Nd<sub>9</sub>Be<sub>3</sub>Cr<sub>3</sub>Co<sub>2</sub>S<sub>23</sub> (P6<sub>3</sub>) | ML-r²SCAN and HSE06 | maximum e<sub>31</sub>,f of a clamped film 0.53 C/m2
(01-11) Ta$_{2}$TbK$_{2}$RbO$_{8}$ surface (P-3m1) | ML-r2SCAN meta-GGA (remark: 4f levels left out) | predicted surface band gap 4.16 eV
MgTiFe<sub>4</sub> (F-43m) | ML-r2SCAN meta-GGA | current spin polarization 46 %
TaMnCo6 (Fm-3m) | ML-r2SCAN meta-GGA | interband imaginary permittivity ε″ at 1.25 eV 38.7
InMo<sub>5</sub>Sn (P4/mmm) | ML-r2SCAN meta-GGA | average interband contribution to Im(ε) in the 800–2500 nm range 37.2
Sr<sub>5</sub>(AsO<sub>3</sub>)<sub>3</sub>Br (C222<sub>1</sub>) | ML-r²SCAN shifted to the HSE06 gap | E<sub>onset</sub> (direct absorption, α = 1/μm) 4.75 eV
VTe3As3S12 (Cm) | ML-r2SCAN meta-GGA | cohesive energy 3.06 eV atom⁻¹
Sc<sub>3</sub>Ge<sub>2</sub> (I4/mcm) | ML-r2SCAN meta-GGA | luminous transmittance of a 10 nm thick film 26.7 %
monoclinic ZrO<sub>2</sub>(110) grown on cubic BAs(111)B | ML-r²SCAN+rVV10 | interfacial dipole energy -2.22 eV
Sr<sub>2</sub>Ti<sub>2</sub>Bi<sub>2</sub>P (Cmmm) | ML-r²SCAN+rVV10 | Pugh's ratio B/G 1.71
SrLa<sub>2</sub>SiN<sub>4</sub> (Fmm2) | ML-r²SCAN with spin–orbit coupling | k-linear spin-splitting coefficient of the valence band 0.1113 eV Å
Pt2RhAu (P4/mmm) | ML-r2SCAN meta-GGA | luminous transmittance of a 10 nm thick film 17.2 %
Ga<sub>2</sub>BrNO<sub>8</sub> (Pcca) | ML-r²SCAN+rVV10 and r²SCAN | electron Fröhlich parameter α<sub>e</sub> 3.50
CuO<sub>2</sub> (P2<sub>1</sub>/c) | ML-r²SCAN+U | splitting between the top valence band and the next same-spin band 0.023 eV
CdIn4P4S (R3m) | ML-r²SCAN+rVV10 | electron effective mass along c 0.103 m_0
Pt<sub>2</sub>ZrIn (Pmmn) | ML-r2SCAN meta-GGA | Debye temperature θ<sub>D</sub> 204 K
MgAl<sub>4</sub>As<sub>4</sub>S (R3m), 300 K | ML-r2SCAN meta-GGA | wavenumber below which vibrational modes carry 90% of the heat current 134 cm^-1
Sr3Rh4Sb4 (Pmmm) | ML-r²SCAN+rVV10 | interband imaginary permittivity ε″ at 0.5 eV 45.5
K<sub>2</sub>BaTa<sub>2</sub>O<sub>7</sub> (I4/mmm) | ML-r²SCAN shifted to the HSE06 gap | n (E ∥ c, λ = 589 nm) 2.01
MoMnBiC (P-6m2) | ML-r2SCAN meta-GGA | Debye sound velocity v<sub>D</sub> 2.40 km/s
Ag2FeGeS4 (Pmn21), (120) surface, from the bulk band edges | ML-r2SCAN meta-GGA | electron affinity χ 4.54 eV
Rb<sub>2</sub>PbUO<sub>6</sub> (Fm-3m) | ML-r²SCAN shifted to the HSE06 gap | E<sub>onset</sub> (direct absorption, α = 1/μm) 3.21 eV
Rh2ZrAl (I4/mmm) | ML-r2SCAN meta-GGA | 44 component of the elastic stiffness tensor in Voigt notation 86.0 GPa
La<sub>2</sub>ScMg<sub>9</sub> (R-3m) | ML-r2SCAN meta-GGA | 450 nm reflectance 62.7 %